Surrogate-model predictions

Calculations on the Ta-on-Al substitution paired with Mo on the Al sublattice at nearest-neighbour distance in 2H-AlN with ML-estimated HSE06 (remark: shallow levels aren't counted) yield a 0/-1 ionization level above the VBM of 4.63 eV.